ordered CaHf0.25Zr0.75S3 (R3, no. 146), substitutional sodium impurity at the calcium site
functional: ML-r2SCAN, against HSE06's band edges
defect's deepest level, from the nearer band edge: 0.52 eV

GaLaSrO4 (Cmcm, no. 63), hydrogen at an interstitial site
functional: ML-r2SCAN, against HSE06's band edges
defect's deepest level, from the nearer band edge: 1.28 eV

SnPbP4N8 (R3m, no. 160), substitutional hafnium impurity at the phosphorus site
functional: ML-r2SCAN+rVV10, against HSE06's band edges
defect's deepest level, from the nearer band edge: 0.87 eV

SnAgNaTe2 (P4/nmm, no. 129), hydrogen at an interstitial site
functional: ML-r2SCAN+rVV10, against HSE06's band edges
defect's deepest level, from the nearer band edge: 0.210 eV